Compound, Symmetry, Case, Functional, Remark, Result
amorphous Se71La29 oxynitride with 17% N, -, -, an ML model of a learned potential, -, density ρ 4.51 g/cm3
Hg4BeBa2Te5Se2, P312, -, ML-r2SCAN, -, optical dielectric constant calculated with r2SCAN 8.3
SnH4, P21/c, -, ML-r2SCAN+rVV10, -, average electron effective mass 0.72 m_0
Hg2Fe3Ba4O10, P-1, (001) face, ML-r2SCAN, -, E_surf 0.58 J m-2
Be2LaLi2Cs6Sb5, I4, temperature: 300, ML-r2SCAN, -, direction-averaged phonon thermal conductivity of the isotopically pure crystal at 300 K from the Boltzmann transport equation with r2SCAN 0.50 W/(m·K)
"interface of gallium arsenide with Ga0.5Al0.5Sb, strained to GaSb (110)", -, -, ML-HSE06 + spin-orbit coupling, this method failed a lab check, conduction band step from GaAs to Al0.5Ga0.5Sb 1.31 eV
AlN, P63mc, Se substituting for N, ML-r2SCAN with HSE06 band edges, further charges may be stable, (+/0) defect level above the top of the valence band 5.23 eV
Ni2Sc6Ba2Ge9, P4/mmm, (112) face, ML-RPBE, -, adsorption energy of atomic oxygen at the GGA-RPBE level -1.91 eV
osmium(0001) in contact with strontium molybdate (001), -, -, ML-r2SCAN+rVV10 with HSE06 band edges, -, Schottky barrier to the conduction band 1.17 eV
TaGd2O5, P-1, "(01-2) face, from the bulk band edges", ML-HSE06, -, E_vac − E_VBM 3.64 eV
PdLaMoP3O12, R3c, -, ML-HSE06, -, estimated electronic band gap 1.91 eV
Sr3P2O8, R-3m, -, ML-HSE06, -, optical permittivity ε_opt 2.88